Surrogate-model predictions

compound & space group & system & method & result \\
\hline
4H-silicon carbide & - & pair made of substitutional B on the Si site and interstitial N (B_Si–Nᵢ) & ML-hybrid DFT (HSE06) & pair binding energy (positive = bound) for Fermi energy at the conduction band edge 0.38 eV \\
ferroelectric orthorhombic hafnia & - & pair made of interstitial Cu and interstitial H (Cuᵢ–Hᵢ) & surrogate hybrid DFT (HSE06) & pair binding energy (positive = bound) for Fermi level at the host's own trapped hole's level -0.51 eV \\
beta-gallium(III) oxide & - & pair made of substitutional Mg on the Ga site and substitutional Se on the O site (Mg_Ga–Se_O) & ML-estimated hybrid DFT (HSE06) & pair binding energy (positive = bound) for (Mg_Ga–Se_O)••••• from Mg_Ga• + Se_O•••• 3.25 eV \\
sphalerite (zinc sulphide) & - & pair made of interstitial Cl and interstitial Cu (Clᵢ–Cuᵢ) & ML-predicted hybrid DFT (HSE06) & pair binding energy (positive = bound) for Fermi energy at mid-gap 0.84 eV \\
low quartz (silica) & - & pair made of substitutional C on the Si site and substitutional Cd on the Si site (C_Si–Cd_Si) & ML-hybrid DFT (HSE06) & pair binding energy (positive = bound) for (C_Si–Cd_Si)• from C_Si• + Cd_Si× 1.55 eV \\
hexagonal La2O3 & P-3m1 & Sr on La's site next to Zn on La's site & ML-hybrid DFT (HSE06) & pair binding energy (positive = bound) for (Sr_La–Zn_La)′′ from Sr_La′ + Zn_La′ 0.05 eV \\
HfSiO4 & I41/amd & Al on Si's site next to As on Hf's site & surrogate hybrid DFT (HSE06) & pair binding energy (positive = bound) for Fermi energy at mid-gap 0.79 eV \\
α-Al2O3 & R-3c & P on O's site next to Si on Al's site & ML-hybrid DFT (HSE06) & pair binding energy (positive = bound) for (P_O–Si_Al)•• from P_O• + Si_Al• 0.18 eV \\
zinc-blende GaP & F-43m & K on Ga's site next to interstitial Co & ML-estimated hybrid DFT (HSE06) & pair binding energy (positive = bound) for neutral defects 2.11 eV \\
2H-aluminum nitride & - & pair made of substitutional C on the N site and substitutional Sr on the Al site (C_N–Sr_Al) & ML-hybrid DFT (HSE06) & pair binding energy (positive = bound) for Fermi energy at the valence band edge 2.95 eV \\
zinc-blende InP & F-43m & Sn on In's site next to Y on In's site & ML-hybrid DFT (HSE06) & pair binding energy (positive = bound) for (Sn_In–Y_In)• from Sn_In• + Y_In× 0 eV \\
beta-Si3N4 & P63/m & Ge on Si's site next to Sn on Si's site & ML-predicted hybrid DFT (HSE06) & pair binding energy (positive = bound) for (Ge_Si–Sn_Si)′′ from Ge_Si× + Sn_Si′′ 0.07 eV \\
monoclinic HZO & #7 & pair made of substitutional Sc on the Hf site and substitutional W on the Zr site (Sc_Hf–W_Zr), ordered alloy phase & ML-predicted hybrid DFT (HSE06) & pair binding energy (positive = bound) for Fermi energy at the conduction band edge -0.36 eV \\
diamond cubic silicon & #227 & pair made of interstitial Cu and interstitial Mn (Cuᵢ–Mnᵢ) & ML-hybrid DFT (HSE06) & pair binding energy (positive = bound) for Fermi energy at the valence band edge -0.31 eV \\
cubic boron nitride & #216 & pair made of interstitial F and interstitial Li (Fᵢ–Liᵢ) & surrogate hybrid DFT (HSE06) & pair binding energy (positive = bound) for (Fᵢ–Liᵢ)× from Fᵢ′ + Liᵢ• 1.63 eV \\
wurtzite ZnO & P63mc & Na on Zn's site next to Nb on Zn's site & ML-hybrid DFT (HSE06) & pair binding energy (positive = bound) for Fermi energy at the conduction band edge 0.58 eV \\
monoclinic zirconium dioxide & - & pair made of substitutional Ga on the Zr site and substitutional Mo on the Zr site (Ga_Zr–Mo_Zr) & ML-estimated hybrid DFT (HSE06) & pair binding energy (positive = bound) for (Ga_Zr–Mo_Zr)• from Ga_Zr′ + Mo_Zr•• 0.71 eV \\
quartz-type germania & - & pair made of substitutional Mg on the Ge site and substitutional S on the O site (Mg_Ge–S_O) & ML-hybrid DFT (HSE06) & pair binding energy (positive = bound) for (Mg_Ge–S_O)′′ from Mg_Ge′′ + S_O× 0.48 eV \\
CuAu-type InGaAs₂ & - & pair made of substitutional Sc on the In site and substitutional Ta on the In site (Sc_In–Ta_In), ordered alloy phase & ML-hybrid DFT (HSE06) & pair binding energy (positive = bound) for (Sc_In–Ta_In)× from Sc_In× + Ta_In× 0.02 eV \\
bixbyite In2O3 & Ia-3 & I on O's site next to W on In's site & ML-predicted hybrid DFT (HSE06) & pair binding energy (positive = bound) for (I_O–W_In)•••••• from I_O••• + W_In••• -2.21 eV \\
hexagonal gallium nitride & - & pair made of substitutional K on the Ga site and substitutional Li on the Ga site (K_Ga–Li_Ga) & estimated hybrid DFT (HSE06) & pair binding energy (positive = bound) for neutral defects 2.37 eV \\
Si2N2O & Cmc21 & Ta on Si's site next to Zr on Si's site & ML-predicted hybrid DFT (HSE06) & pair binding energy (positive = bound) for (Ta_Si–Zr_Si)′ from Ta_Si′ + Zr_Si× 0.81 eV \\
monoclinic IGZO & #10 & pair made of substitutional Sn on the In site and interstitial vanadium, ordered alloy phase & ML-estimated hybrid DFT (HSE06) & pair binding energy (positive = bound) for neutral defects 0.02 eV \\